Machine-learning estimates for real and hypothetical materials (not calculations):

Calculations on Tl$_{2}$KAs$_{2}$Cl$_{9}$ (No. 150) with ML-r2SCAN + spin-orbit coupling yield a bandgap (r2SCAN, SOC included) of 2.68 eV.
Calculations on Se$_{14}$H$_{19}$PO$_{2}$ (No. 15) with ML-r2SCAN + spin-orbit coupling yield a bandgap (r2SCAN, SOC included) of 2.13 eV.
With ML-r2SCAN + spin-orbit coupling, we obtain for K4Zr2UP2O14 (Pm, monoclinic) a bandgap (r2SCAN, SOC included) of 2.09 eV.
With ML-r2SCAN + spin-orbit coupling, we obtain for Nd$_{2}$BeB$_{2}$Se$_{5}$S$_{2}$ (No. 5) (remark: 4f levels left out) a bandgap (r2SCAN, SOC included) of 1.90 eV.
With ML-r2SCAN + spin-orbit coupling, we obtain for CaCdTe$_{2}$ (No. 33) a bandgap (r2SCAN, SOC included) of 2.18 eV.
With ML-r2SCAN + spin-orbit coupling, we obtain for Al$_{4}$As$_{3}$P (No. 25) a bandgap (r2SCAN, SOC included) of 1.60 eV.
With ML-r2SCAN + spin-orbit coupling, we obtain for germanium antimonide (No. 12) a bandgap (r2SCAN, SOC included) of 0.26 eV.
Calculations on La$_{2}$Y$_{7}$V$_{7}$Se$_{31}$ (No. 81) with ML-r2SCAN + spin-orbit coupling yield a bandgap (r2SCAN, SOC included) of 0.56 eV.
Calculations on Sc2SeI4 (I4/mmm) with ML-r2SCAN + spin-orbit coupling yield a bandgap (r2SCAN, SOC included) of 1.35 eV.
Calculations on CaSnS$_{2}$ (No. 166) with ML-r2SCAN + spin-orbit coupling yield a bandgap (r2SCAN, SOC included) of 1.43 eV.
With ML-r2SCAN + spin-orbit coupling, we obtain for BaTcH9 (P63/mmc) a bandgap (r2SCAN, SOC included) of 3.76 eV.
With ML-r2SCAN + spin-orbit coupling, we obtain for Ba$_{5}$TeSe$_{4}$ (No. 71) a bandgap (r2SCAN, SOC included) of 1.99 eV.
With ML-r2SCAN + spin-orbit coupling, we obtain for SrAgAlF$_{6}$ (No. 149) a bandgap (r2SCAN, SOC included) of 3.43 eV.
With ML-r2SCAN + spin-orbit coupling, we obtain for Ta$_{12}$CrO$_{33}$ (No. 5) a bandgap (r2SCAN, SOC included) of 2.36 eV.
With ML-r2SCAN + spin-orbit coupling, we obtain for SrCaSi$_{2}$O$_{6}$ (No. 15) a bandgap (r2SCAN, SOC included) of 5.38 eV.
Calculations on ZnAlAsS (No. 160) with ML-r2SCAN + spin-orbit coupling yield a bandgap (r2SCAN, SOC included) of 1.79 eV.
Calculations on Ge$_{3}$O$_{3}$N$_{2}$ (No. 63) with ML-r2SCAN + spin-orbit coupling yield a bandgap (r2SCAN, SOC included) of 2.62 eV.
Calculations on RbBaLiMgSe4 (P2/c) with ML-r2SCAN + spin-orbit coupling yield a bandgap (r2SCAN, SOC included) of 1.37 eV.
Calculations on Cs2CaGe2S4 (C2/m) with ML-r2SCAN + spin-orbit coupling yield a bandgap (r2SCAN, SOC included) of 1.24 eV.
With ML-r2SCAN + spin-orbit coupling, we obtain for Rb$_{2}$AgBiI$_{6}$ (No. 225) a bandgap (r2SCAN, SOC included) of 0.73 eV.
With ML-r2SCAN + spin-orbit coupling, we obtain for HgSbP2 (I212121) a bandgap (r2SCAN, SOC included) of 0.35 eV.
Calculations on Ba3Ge2B6O16 (P-1) with ML-r2SCAN + spin-orbit coupling yield a bandgap (r2SCAN, SOC included) of 5.20 eV.
Calculations on Fr2KCaCl5 (P4/mmm) with ML-r2SCAN + spin-orbit coupling yield a bandgap (r2SCAN, SOC included) of 5.09 eV.
Calculations on BiF$_{4}$ (No. 139) with ML-r2SCAN + spin-orbit coupling yield a bandgap (r2SCAN, SOC included) of 1.25 eV.